Machine-learning estimates, not calculations

We ran ML-predicted r2SCAN+rVV10 on the hexagonal Zr(0001)/cubic YZn(111) interface and found that its ideal work of separation (W_sep) is 2.8 J/m².
When the cubic CuI(100)/cubic SrSe(100) interface is calculated with ML-predicted r2SCAN+rVV10, the ideal work of separation (W_sep) is 0.5 J/m².
When the orthorhombic GeSe(100)/trigonal Li2ZrF6(10-10) interface is calculated with ML-predicted r2SCAN+rVV10, the ideal work of separation (W_sep) is 0.3 J/m².
When Fm-3m Co(100) on I4/mmm Ba2HfS4(001) is calculated with ML-predicted r2SCAN+rVV10 (remark: this method failed a lab check: work of separation), the ideal work of separation (W_sep) is 1.3 J/m².
We ran ML-predicted r2SCAN+rVV10 on the Ca(111)–Ti2N(111) interface (remark: this method has passed no lab check, and failed one on pairs that react) and found that its separation work is 1.7 J/m².
We ran ML-predicted r2SCAN+rVV10 on the tetragonal Ta5Ge3(101)/fcc Ni(100) interface and found that its ideal work of separation (W_sep) is 4.5 J/m².
We ran ML-predicted r2SCAN+rVV10 on the trigonal Sc2C(0001)/monoclinic TaTe2(20-1) interface and found that its ideal work of separation (W_sep) is 2 J/m².
We ran ML-predicted r2SCAN+rVV10 on P63mc ZnS(0001)A [4H polytype] on P63/mmc Li3P(0001) and found that its ideal work of separation (W_sep) is 0.6 J/m².
We ran ML-predicted r2SCAN+rVV10 on Ir(111) on TeO2(101) (paratellurite structure) (remark: this method failed a lab check: a work of adhesion's change between two substrates) and found that its separation work is 0.9 J/m².
We ran ML-predicted r2SCAN+rVV10 on the α-V2C(110)/cubic Fe(110) interface and found that its ideal work of separation (W_sep) is 4.7 J/m².
We ran ML-predicted r2SCAN+rVV10 on the CsCl-type SmRh(110)/antiperovskite Ti3AlN(110) interface and found that its ideal work of separation (W_sep) is 3.4 J/m².
We ran ML-predicted r2SCAN+rVV10 on the orthorhombic Cu3Ge(100)/tetragonal Pd4Se(100) interface and found that its ideal work of separation (W_sep) is 3.2 J/m².